Estimates, from a fitted model

# ML-estimated volume per atom [Å³]; ML-estimated formation enthalpy per atom [eV atom⁻¹]
UTl₂W₀.₀₅Te₁.₉₅O₈ = 17.97, -1.8
Pu₂InGe₄ (Fddd, #70) = 21.4, -0.52
KAmB₅N = 12.05, -0.67
PuNi₂P₂ = 14.18, -0.9
Cs3NpBr4O2 = 34.4, -2.3
LiBH8Th4SF4 = 12.81, -1.8
PuB₂Ru₃ = 12.89, -0.46
La₃PuIn₃Se₁₁ = 26.7, -1.6
ordered K₁.₅Li₀.₅Np₂H₂S₂O₁₃ = 13.67, -2.2
UNi₁₃ = 11.80, -0.11
Ge₂Ho₄Th = 26.4, -0.72
LiNpMn₅O₁₂F (Cc, #9) = 10.74, -2.3
PuH10N4O17 = 10.44, -0.9
PaSe₂SCl₁₁ = 29.3, -1.0
RbAuU₀.₄Pt₀.₆Se₃ = 27.7, -0.77
ThGe₂Os₂ = 18.12, -0.52
CsUAlP₂O₁₀ = 15.80, -2.9
CsUGa₅O₁₁F = 13.91, -2.5
NaNp₂.₂₅Cr₀.₇₅F₁₃ = 14.47, -3.6
U₂₁Mg₈Sn₇C₁₂ (Fm3̄m, #225) = 19.67, -0.33
Rb7U8V2BrO32 = 17.66, -3.0
UPdS₃ = 19.74, -1.2
K0.8Li0.2UVO6 = 15.78, -2.8
La₂Pa₂O₇F₂ = 14.52, -4.0
K2Th2Si2O9 = 14.67, -3.4
Cs₃PuS₄(SH)₂·2H₂O (P2₁/c, #14) = 22.0, -1.1
Th3LaSi3Pd4 = 21.6, -1.0
KPuP₂Sb₇ = 28.8, -0.34
NpCoO₃I₆ = 31.7, -1.1
ZrU₃Sb₄As = 24.7, -0.8
U₃P₄C₂₀Cl₄O₂₂ = 18.63, -1.2
RbPaSi₃O₉ (P6̄c2, #188) = 14.99, -3.3